Estimates for ideal, clean interfaces

compound  functional  remark  result
P63/mmc Tc(0001) on P63/mmc Hf3Al3C5(0001)  ML-r²SCAN+rVV10  -  interface separation energy 3.7 J/m^2
cubic Ca3SnO (100) on cubic KBr (110)  ML-r²SCAN+rVV10  -  interface separation energy 0.5 J/m^2
orthorhombic V6Si5 (011) on cubic Cu3Au (110)  ML-r²SCAN+rVV10  -  interface separation energy 3 J/m^2
hexagonal Ti3Al (0001) on cubic AcH2 (111)  ML-r²SCAN+rVV10  -  interface separation energy 2.2 J/m^2
Fd-3m NdPt2(110) on Ia-3 Dy2O3(110)  ML-r²SCAN+rVV10  this method failed a lab check: work of separation  interface separation energy 1.9 J/m^2
hexagonal Ti3Al (10-10) on cubic Co (111)  ML-r²SCAN+rVV10  -  interface separation energy 4.5 J/m^2
Pnnm PtGe2(010) on P63/mmc YCuO2(11-20)  ML-r²SCAN+rVV10  this method failed a lab check: work of separation  interface separation energy 1.2 J/m^2
Pnma MoGe2(001) on P4/mmm TiAl(101)  ML-r²SCAN+rVV10  -  interface separation energy 3.4 J/m^2
TiSi2 (001) (Fddd) on cubic Li2Se (111)  ML-r²SCAN+rVV10  this method failed a lab check: work of separation  interface separation energy 0.6 J/m^2
rhombohedral Ti5Al2C3 (0001) on tetragonal MgH2 (100)  ML-r²SCAN+rVV10  this method failed a lab check: work of separation  interface separation energy 2.3 J/m^2
tetragonal Ti5Te4 (100) on hexagonal YB2 (10-10)  ML-r²SCAN+rVV10  -  interface separation energy 1.7 J/m^2
tetragonal CuAu (001) on cubic LaMg2 (100)  ML-r²SCAN+rVV10  -  interface separation energy 3.1 J/m^2
tetragonal Cu2CdSiTe4 (001) on tetragonal CuInTe2 (001)  ML-r²SCAN+rVV10  -  interface separation energy 0.6 J/m^2
cubic PtSn2 (111) on rhombohedral SmSI (0001)  ML-r²SCAN+rVV10  this method failed a lab check: work of separation  interface separation energy 0.4 J/m^2
cubic Cu3Au (111) on hexagonal Hf3Al3C5 (0001)  ML-r²SCAN+rVV10  -  interface separation energy 3.1 J/m^2
I4/mcm W2B(101) on Pnma MoGe2(100)  ML-r²SCAN+rVV10  -  interface separation energy 4.1 J/m^2
trigonal PtSe2 (0001) on tetragonal CuGaS2 (101)  ML-r²SCAN+rVV10  this method failed a lab check: work of separation  interface separation energy 0.3 J/m^2
orthorhombic PdSi (011) on orthorhombic IrGe (011)  ML-r²SCAN+rVV10  -  interface separation energy 3.5 J/m^2
rhombohedral Sb (0001) on rhombohedral Sb2Te3 (0001)  ML-r²SCAN+rVV10  this method failed a lab check: work of separation  interface separation energy 0.4 J/m^2
P63/mcm Ti5Si3(10-10) on R-3 ZnTiO3(10-14)  ML-r²SCAN+rVV10  this method failed a lab check: work of separation  interface separation energy 3.3 J/m^2
cubic SiGe (110) on tetragonal ZnSiAs2 (110)  ML-r²SCAN+rVV10  -  interface separation energy 2.4 J/m^2
cubic BaNbO3 (110) on rhombohedral BaTiO3 (11-20)  ML-r²SCAN+rVV10  this method failed a lab check: work of separation  interface separation energy 3.3 J/m^2
cubic SrZrO3 (110) on monoclinic HfSe3 (10-1)  ML-r²SCAN+rVV10  -  interface separation energy 0.9 J/m^2
orthorhombic Ga (100) on cubic BaF2 (110)  ML-r²SCAN+rVV10  this method failed a lab check: work of separation  interface separation energy 0.4 J/m^2
hexagonal NbSi2 (0001) on cubic MgAg (110)  ML-r²SCAN+rVV10  -  interface separation energy 2.3 J/m^2
orthorhombic TaIrTe4 (001) on cubic NaBr (110)  ML-r²SCAN+rVV10  this method failed a lab check: work of separation  interface separation energy 0.2 J/m^2
P-3m1 Ta2C(10-10) on Pmmn Ag3Sn(001)  ML-r²SCAN+rVV10  -  interface separation energy 3.4 J/m^2
Pmmn Ag3Sn(001) on Fm-3m VN(100)  ML-r²SCAN+rVV10  -  interface separation energy 1.1 J/m^2
P-62m TaN(10-10) on Pnma IrGe(001)  ML-r²SCAN+rVV10  -  interface separation energy 3.3 J/m^2
Al-terminated 312 MAX-type Ti3AlC2 (0001)–Pt (001) interface  ML-r²SCAN+rVV10  this method has passed no lab check, and failed one on pairs that react  work of interfacial separation per unit area 5.6 J/m^2
AgMg(110) on Li2O(110) (antifluorite structure)  ML-r²SCAN+rVV10  this method failed a lab check: a work of adhesion's change between two substrates  work of interfacial separation per unit area 1.2 J/m^2
cubic Fe3Al (100) on cubic MgO (100)  ML-r²SCAN+rVV10  this method failed a lab check: work of separation  interface separation energy 1.8 J/m^2